Properties predicted by machine learning for possibly hypothetical materials:

Q: What does ML-r²SCAN+U give for Sm2AlCrO6 (P21/c)?
A: The G-modulus is 109 GPa.

Task: estimate the ML-r²SCAN+U result for monoclinic Ba9Mg3U3GeO23 (C2) (at 300 K).
Answer: lattice thermal conductivity without isotope scattering 1.61 W/m·K